Output of a DFT surrogate for known or invented materials (not simulated directly):

glassy (HfO2)0.9(CaO)0.1 by ML-r2SCAN+rVV10 (remark: a learned potential made the glass) => density 8.93 g/cm³
amorphous Fe69Nb18Ni13 by ML-DFT-r2SCAN (remark: a learned potential made the glass) => density 8.11 g/cm³
glassy Ge16Te24S60 by ML-r2SCAN+rVV10 (remark: a learned potential made the glass) => density 3.45 g/cm³
glassy (Al2O3)0.25(HfO2)0.425(SrO)0.325 by ML-r2SCAN+rVV10 (remark: a learned potential made the glass) => density 5.74 g/cm³
amorphous As39Sb23Te15Se23 by ML-r2SCAN+rVV10 (remark: a learned potential made the glass) => density 5.26 g/cm³
glassy (Li2O)0.57(Ta2O5)0.43 by ML-r2SCAN+rVV10 (remark: a learned potential made the glass) => density 6.06 g/cm³
glassy (ZrO2)0.62(PbO)0.38 by ML-r2SCAN+rVV10 (remark: a learned potential made the glass) => density 6.52 g/cm³
glassy (Ga2O3)0.412(K2O)0.269(SiO2)0.319 by ML-r2SCAN+rVV10 (remark: a learned potential made the glass) => density 3.46 g/cm³
amorphous Si47Al28Y25 oxynitride with 47% N by ML-r2SCAN+rVV10 (remark: a learned potential made the glass) => density 3.62 g/cm³
glassy (SiO2)0.863(P2O5)0.055(La2O3)0.038(TeO2)0.044 by ML-r2SCAN+rVV10 (remark: a learned potential made the glass) => density 2.69 g/cm³
melt-quenched amorphous Ni38Co31B31 by ML-DFT-r2SCAN (remark: a learned potential made the glass) => density 8.04 g/cm³
amorphous Hf68Al20Zr12 oxynitride with 15% N by ML-r2SCAN+rVV10 (remark: a learned potential made the glass) => density 8.20 g/cm³